Estimates for ideal, clean interfaces

R-3m As(0001) on P4/mmm NbRu(111); ML-predicted r2SCAN+rVV10; ideal work of separation (W_sep): 2.5 J m-2
Pt2B (10-10)/YNi2 (111) junction; ML-predicted r2SCAN+rVV10; ideal work of separation (W_sep): 3.8 J m-2
ZrPtGe (100)/LaPt2 (111) junction; ML-predicted r2SCAN+rVV10; ideal work of separation (W_sep): 3 J m-2
ZrAl3 (001)/TaS2 (0001) junction; ML-predicted r2SCAN+rVV10; ideal work of separation (W_sep): 1.6 J m-2
PdTe2 (0001)/BaTe (100) junction; ML-predicted r2SCAN+rVV10 (remark: this method failed a lab check: work of separation); ideal work of separation (W_sep): 0.5 J m-2
Sr2Nb5O9 (001)/SrF2 (110) junction; ML-predicted r2SCAN+rVV10 (remark: this method failed a lab check: work of separation); ideal work of separation (W_sep): 0.9 J m-2
HfB2 (11-20)/Ag (100) junction; ML-predicted r2SCAN+rVV10; ideal work of separation (W_sep): 2.8 J m-2
P-3m1 TiTe2(0001) on C2/m Sc2Si2O7(110); ML-predicted r2SCAN+rVV10 (remark: this method failed a lab check: work of separation); ideal work of separation (W_sep): 0.3 J m-2